A fitted model's guesses for materials that may not exist (not calculations)

## P4/nmm SrTiN2(001)/Fm-3m TaN(100) junction
ML-r²SCAN+rVV10 results
remark: this method failed a lab check
work of separation: 1.1 J/m2

## Pm-3m ErMg(100)/Fd-3m CoCr2O4(100) junction
ML-r²SCAN+rVV10 results
remark: this method failed a lab check
work of separation: 4.7 J/m2